Estimates for ideal, clean interfaces

Pb(001) on Ni2Si(101) (Co2Si structure) by surrogate r2SCAN+rVV10 (remark: this method has passed no lab check, and failed one on pairs that react) → work of separation W$_{sep}$ 1.8 J m-2
ZrRu(110) (Pm$\bar{3}$m) covered by Rh(100) (Fm$\bar{3}$m) by surrogate r2SCAN+rVV10 → work of separation W$_{sep}$ 5.4 J m-2
KCl(100) (Fm$\bar{3}$m) covered by TiSe$_2$(0001) (P$\bar{3}$m1) by surrogate r2SCAN+rVV10 (remark: this method failed a lab check: work of separation) → work of separation W$_{sep}$ 0.2 J m-2
Fm-3m Ca(111) on Pbcn W2C(010) by surrogate r2SCAN+rVV10 → work of separation W$_{sep}$ 3 J m-2
AlPO$_4$(10$\bar{1}$0) (P3$_1$21) covered by YPt$_2$(111) (Fd$\bar{3}$m) by surrogate r2SCAN+rVV10 (remark: this method failed a lab check: work of separation) → work of separation W$_{sep}$ 2.1 J m-2
MgSiN$_2$(010) (Pna2$_1$) covered by AlGaN$_2$(100) (Pmc2$_1$) [wurtzite (11-20)] by surrogate r2SCAN+rVV10 → work of separation W$_{sep}$ 4.9 J m-2
Tl(0001) bonded to SrO-terminated cubic perovskite-structured SrTiO$_3$(001) by surrogate r2SCAN+rVV10 (remark: this method failed a lab check: a work of adhesion's change between two substrates) → work of separation W$_{sep}$ 0.5 J m-2
I4/mcm Co2B(101) on P4/mmm FePt(100) by surrogate r2SCAN+rVV10 → work of separation W$_{sep}$ 3.6 J m-2
TiRu(110) (Pm$\bar{3}$m) covered by Sn(100) (I4$_1$/amd) by surrogate r2SCAN+rVV10 → work of separation W$_{sep}$ 3 J m-2
P4/mcc TaTe4(100) on Cmce P(010) by surrogate r2SCAN+rVV10 (remark: this method failed a lab check: work of separation) → work of separation W$_{sep}$ 0.2 J m-2
ThO$_2$(111) (Fm$\bar{3}$m) covered by YSi$_2$(11$\bar{2}$0) (P6/mmm) by surrogate r2SCAN+rVV10 (remark: this method failed a lab check: work of separation) → work of separation W$_{sep}$ 1.2 J m-2
Im-3m Li(111) on R-3 ScCl3(0001) by surrogate r2SCAN+rVV10 (remark: this method failed a lab check: work of separation) → work of separation W$_{sep}$ 0.5 J m-2
Pm-3m TiIr3(100) on P63/mmc CuS(0001) by surrogate r2SCAN+rVV10 → work of separation W$_{sep}$ 3.4 J m-2
Ta$_3$N$_5$(001) (Cmcm) covered by V$_2$GaC(0001) (P6$_3$/mmc) by surrogate r2SCAN+rVV10 (remark: this method failed a lab check: work of separation) → work of separation W$_{sep}$ 4.1 J m-2
NaI(100) (Fm$\bar{3}$m) covered by Co(0001) (P6$_3$/mmc) by surrogate r2SCAN+rVV10 (remark: this method failed a lab check: work of separation) → work of separation W$_{sep}$ 0.6 J m-2
NbSb$_2$(10$\bar{1}$) (C2/m) covered by Pt(100) (Fm$\bar{3}$m) by surrogate r2SCAN+rVV10 → work of separation W$_{sep}$ 3 J m-2